Estimates, from a fitted model

# ML-estimated band gap [eV]; ML-estimated melting point [K]; ML-estimated volume per atom [Å³]; ML-estimated modulus of compression [GPa]
Ba0.79Eu0.21ZrO3 = 3.48 2400 14.68 146
Sc2Ni2Se5 = 0.35 1400 19.53 67
Os0.7Pd0.3Sb2 = 0.20 1400 21.9 122
Zr0.82Sc0.18O1.9009 = 5.15 2400 11.60 182
K2Nb0.75Ta0.25CuS4 = 2.62 1100 26.1 22.0
Zn3WN4 = 2.73 1700 12.40 154
Pbcm Cl3La5S9Sb2 = 2.54 1400 25.2 47.6
Eu2NaCu3S5 = 1.22 1300 19.57 61